Task: estimate the ML-DFT (r2SCAN) result for Si0.65Mg0.35O1.53N0.08 glass (remark: a learned potential made the glass).
Answer: energy of formation (E_form) -2.80 eV/atom

Task: estimate the ML-r2SCAN+U+rVV10 result for the (011) surface of YCoW2O8 [P-1].
Answer: surface energy γ 0.90 J/m²

Task: estimate the ML-DFT (r2SCAN) result for the (2 0 -1) facet of Li2SnTe3 [C2/c, #15] (from the bulk band edges).
Answer: IP 5.07 eV

Task: estimate the ML-BEEF-vdW result for BaBe13Cu5Pt2Rh [I4/mmm, #139].
Answer: E_form -0.28 eV/atom